Estimates from a network trained on simulations for possibly hypothetical materials (not simulated directly):

orthorhombic BaSO4 (Pnma), barium-site dysprosium (Dy_Ba), in the growth that favours it most by ML-r2SCAN with HSE06 band edges (remark: further charges may be stable) → E_form (EF at midgap) 1.47 eV
monoclinic ordered Ba0.5Sr0.5O2 (P2_1/m), strontium-site lithium (Li_Sr) by an ML model of the study of a defect (r2SCAN+rVV10, against HSE06's band edges, with one trapped carrier's self-interaction removed) (remark: further charges may be stable) → E_form (mid-gap Fermi level, growth conditions favoring the defect) 0.02 eV
orthorhombic ordered Sn0.875Si0.125O2 (Immm), chlorine in an interstitial position (Cl_i) by an ML model of the study of a defect (r2SCAN, against HSE06's band edges) (remark: further charges may be stable) → E_form (mid-gap Fermi level, growth conditions favoring the defect) 5.71 eV
triclinic CdCu5Ba6Li5Ge4Si2S24 (P1), sulfur-site antimony (Sb_S) by an ML model of the study of a defect (r2SCAN, against HSE06's band edges) (remark: further charges may be stable) → E_form (mid-gap Fermi level, growth conditions favoring the defect) 1.68 eV
rhombohedral WSrBa2O6 (R-3), barium-site lanthanum (La_Ba), in the growth that favours it most by ML-r2SCAN with HSE06 band edges (remark: further charges may be stable) → E_form (EF at midgap) -0.99 eV
Ga2GeO5 (Cmcm), Si on Ga's site, in the growth that favours it most by ML-r2SCAN with HSE06 band edges (remark: further charges may be stable) → E_form (EF at midgap) -0.10 eV
cubic GaAs (F-43m), arsenic-site carbon (C_As), in the growth that favours it most by ML-r2SCAN with HSE06 band edges (remark: further charges may be stable) → E_form (EF at midgap) 1.46 eV
trigonal Hg7MoP13 (P-3), phosphorus-on-molybdenum antisite defect (P_Mo), in the growth that favours it most by ML-r2SCAN with HSE06 band edges (remark: further charges may be stable) → E_form (EF at midgap) 1.17 eV